Machine-learning estimates, not calculations

GaP in F-43m, Mo migration by the interstitial mechanism, zinc-blende, charge +1 / ML-predicted r²SCAN / migration barrier 1.19 eV